glassy In-Ta-B-O-N (cation ratio In:Ta:B = 61:28:11, N/(N+O) = 0.17) was studied in ML-r²SCAN+rVV10 (remark: a learned potential made the glass), where its Young's modulus E equals 102 GPa.

Within ML-r²SCAN+rVV10 with HSE06 band edges, cubic CdS(110) grown on tetragonal ZrS2(110) is found to have a hole barrier from CdS into ZrS2 of 0.16 eV.

Ca3Zr3RhN5 (space group P-3) was studied in ML-DFT-r2SCAN, where its shear modulus G equals 86 GPa.

Within ML-r²SCAN+rVV10 with HSE06 band edges, R-3m RbLuSe2(10-14) on P21/c As2Se3(010) is found to have a hole barrier from RbLuSe2 into As2Se3 of 0.59 eV.